At the ML-r²SCAN+rVV10 level, TlScInO2 (R-3m) shows a shear modulus of elasticity of 31.6 GPa.
According to ML-r²SCAN, MgAu₄Zr (F-43m) has a plasma frequency of 2.91 eV.
At the ML-r²SCAN level, a pair of In_Mg and Mg_In antisite defects in In₂ZnMgO₅ (C2/m) (charge: 0) shows a defect formation energy E_form of a closely spaced antisite pair of 0.10 eV.
According to ML-r²SCAN+U, BaSrCrGeO6 (I4/mmm) (remark: without LO-TO splitting) has an ω_max(Γ) of 749 cm⁻¹.
According to ML-r²SCAN, Hf3Rh5 on AlGaN2(000-1) has an interfacial energy σ of 1.72 J/m².
According to ML-r²SCAN+rVV10, HgKNaCl₄ (P2₁/m) has a formation energy per atom of -1.60 eV atom⁻¹.
According to ML-r²SCAN, Cu15Ni2Pd6Rh (I41/a) has a K_0 of 176 GPa.
According to ML-HSE06 + SOC, a Si₀.₉₀₆₂₅Sn₀.₀₉₃₇₅/Zn₀.₁₂₅Mg₀.₈₇₅S heterostructure (substrate: Si₀.₀₃₁₂₅Ge₀.₉₆₈₇₅(110)) (remark: this method failed a lab check) has a band offset VBM(first layer) − VBM(second layer) of 2.34 eV.
According to an ML model of the study of adsorption in HSE06+D4 (starting from r²SCAN's structures), the Ga₂Au₄Sr (310) surface (P4₂/mnm) has a S* adsorption energy ΔE_ads (hybrid DFT, HSE06+D4) of -1.48 eV.
At the ML-r²SCAN level, CoMnTiSi (F-43m) shows a formation energy per atom of -0.54 eV atom⁻¹.
At the ML-r²SCAN+rVV10 level, P63/mmc Mg(10-10) on Pm-3m BaNbO3(100) (remark: this method failed a lab check) shows an interfacial work of separation of 1.32 J/m².
According to ML-HSE, SiNi₅SnB₂O₁₂ (R-3m) has a low-frequency dielectric constant of 8.5.
According to ML-r²SCAN, the (001) surface of C12H28BrN (I-4) has a VBM depth below vacuum of 5.42 eV.
At the ML-HSE06 + SOC level, GaP0.375Sb0.625/In0.25Al0.75P on AlAs0.5P0.5(110) (remark: this method failed a lab check) shows a band offset VBM(first layer) − VBM(second layer) of 1.67 eV.
At the ML-r²SCAN level, BeLi₄AsSe₂ (P2/m) shows a plasma frequency of 3.09 eV.
According to ML-r²SCAN, melt-quenched amorphous silicon yttrium scandium oxynitride (Y/(Si+Y+Sc) = 0.39, Sc/(Si+Y+Sc) = 0.16, N/(N+O) = 0.21) (remark: a learned potential made the glass) has an estimated band gap including tail states of 3.56 eV.